NiSbTe in Pmn21 was studied in ML-r²SCAN+rVV10, where its vm equals 2.56 km/s. In2Fe4Te2MoN2 in P21/m was studied in ML-DFT (r2SCAN), where its vm equals 2.08 km/s. CaLaPdGa in Amm2, No. 38 was studied in ML-DFT (r2SCAN), where its vm equals 1.82 km/s. ordered Ba0.75Sr0.2Ca0.05 in P-4, No. 81 was studied in ML-DFT (r2SCAN), where its vm equals 1.49 km/s. Within ML-DFT (r2SCAN), ZnCrIrO6 in P42nm, No. 102 is found to have a vm of 3.68 km/s. Within ML-DFT (r2SCAN), Ba6Sr5Zr2S9O6 in P-1 is found to have a vm of 2.94 km/s. Ca5Pt4In in P-62m, No. 189 was studied in ML-DFT (r2SCAN), where its vm equals 1.98 km/s. Within ML-DFT (r2SCAN), Ba2Sr3Zn4 in P21/c, No. 14 is found to have a vm of 1.54 km/s.